Machine-learning estimates, not calculations

Task: estimate the ML-estimated r2SCAN+rVV10 result for orthorhombic K2PtS2(001)/hexagonal MgTe(10-10).
Answer: work of separation 0.26 J/m²

Q: What does ML-estimated r2SCAN+rVV10 give for rhombohedral RbHoSe2(0001)/trigonal CaMg2N2(0001)?
A: The work of separation is 0.2 J/m².

Q: What does ML-estimated r2SCAN+rVV10 give for Fe(110)/Ta-terminated Ta2N(10−11) (remark: this method has passed no lab check, and failed one on pairs that react)?
A: The work of separation is 4.91 J/m².

Q: What does ML-estimated r2SCAN+rVV10 give for rhombohedral LaCuO3(11-20)/cubic Si(110) (remark: this method failed a lab check: work of separation)?
A: The work of separation is 4.53 J/m².

Q: What does ML-estimated r2SCAN+rVV10 give for hexagonal AuSn(10-11)/rhombohedral BaSiF6(11-20) (remark: this method failed a lab check: work of separation)?
A: The work of separation is 0.32 J/m².

Task: estimate the ML-estimated r2SCAN+rVV10 result for Pm-3m SrHg(110) on I4/mmm Pr2O2Te(101) (remark: this method failed a lab check: work of separation).
Answer: work of separation 0.89 J/m²

Task: estimate the ML-estimated r2SCAN+rVV10 result for cubic DyH2(111)/cubic ZrW2(111).
Answer: work of separation 2.89 J/m²

Q: What does ML-estimated r2SCAN+rVV10 give for orthorhombic CuSe2(010)/rhombohedral InF3(10-14) (remark: this method failed a lab check: work of separation)?
A: The work of separation is 0.63 J/m².